Estimated by a model fitted to DFT

Compound; Method; Remark; Interface separation energy [J/m²]
TaNi3(100) covered by TiTe2(0001); ML-estimated r2SCAN+rVV10; -; 1.72
P63/mmc Mg(0001) on Pmn21 Cu2CdSiSe4(010); ML-estimated r2SCAN+rVV10; this method failed a lab check: work of separation; 0.59
NiSi(111) covered by AlB2(10-12); ML-estimated r2SCAN+rVV10; -; 3.22
Cmc21 Gd3GaO6(110) on P21 Te2O5(001); ML-estimated r2SCAN+rVV10; -; 1.73
I4/mcm CuAl2(110) on Pm-3m KZnF3(100); ML-estimated r2SCAN+rVV10; this method failed a lab check: work of separation; 1.34
Pm-3m PrMg(111) on Pm-3m TbMg(111); ML-estimated r2SCAN+rVV10; -; 2.46
Pm-3m ScPt3(100) on P21/c La2Si2O7(001); ML-estimated r2SCAN+rVV10; this method failed a lab check: work of separation; 1.37
MgF2(110) covered by Cr2AlC(0001); ML-estimated r2SCAN+rVV10; this method failed a lab check: work of separation; 0.71
Pnma SrNbO3(010) on Pnma ZrPtGe(100); ML-estimated r2SCAN+rVV10; -; 3.11
CaGeN2(001) covered by ZrAl3(001); ML-estimated r2SCAN+rVV10; this method failed a lab check: work of separation; 2.57
Fm-3m PtIn2(110) on P42/nmc Zn3P2(100); ML-estimated r2SCAN+rVV10; this method failed a lab check: work of separation; 1.41
PaIr3(100) covered by Rh(111); ML-estimated r2SCAN+rVV10; -; 4.89
MnIr(110) covered by TaSb2(20-1); ML-estimated r2SCAN+rVV10; -; 2.79
AgBr(110) covered by LaS(100); ML-estimated r2SCAN+rVV10; this method failed a lab check: work of separation; 1.06
Pbcn Mo2C(101) on I41/amd TbVO4(100); ML-estimated r2SCAN+rVV10; this method failed a lab check: work of separation; 1.84
KAuO2(011) covered by ZnCN2(110); ML-estimated r2SCAN+rVV10; -; 0.52
SnTe(111) covered by Bi2O2Se(101); ML-estimated r2SCAN+rVV10; -; 0.39
SiC(100) (F-43m) covered by cubic CdS(100); ML-estimated r2SCAN+rVV10; -; 3.08
PrCd(100) covered by Ta3AlC2(0001); ML-estimated r2SCAN+rVV10; -; 2.97
Ti(10-11) covered by Ti2N(110); ML-estimated r2SCAN+rVV10; -; 4.45
NiSb2(010) covered by W2B(001); ML-estimated r2SCAN+rVV10; -; 2.83
AgScO2(01-12) covered by PtGe2(101); ML-estimated r2SCAN+rVV10; this method failed a lab check: work of separation; 1.13
Fm-3m PbS(110) on R3m BaTiO3(11-20); ML-estimated r2SCAN+rVV10; -; 0.93
Cs2S(001) covered by Ti5Se4(110); ML-estimated r2SCAN+rVV10; this method failed a lab check: work of separation; 0.6
P63/m AcCl3(10-10) on I4/mmm Sm2O2Te(103); ML-estimated r2SCAN+rVV10; -; 0.54
ZrRh3(110) covered by Bi(01-12); ML-estimated r2SCAN+rVV10; -; 2.95
P6322 Ni3N(0001) on R-3c Al2O3(0001); ML-estimated r2SCAN+rVV10; this method failed a lab check: work of separation; 2.13
KSmS2(10-14) covered by LiGa(110); ML-estimated r2SCAN+rVV10; this method failed a lab check: work of separation; 0.64
Cu3TaSe4(110) covered by Pd(100); ML-estimated r2SCAN+rVV10; this method failed a lab check: work of separation; 1.59
HfRu(110) covered by TiSe(10-10); ML-estimated r2SCAN+rVV10; -; 2.26
Bi2Te2S(0001) covered by Nb3Ge(111); ML-estimated r2SCAN+rVV10; this method failed a lab check: work of separation; 1.99
V3Sn(100) covered by TiB(001); ML-estimated r2SCAN+rVV10; -; 4.43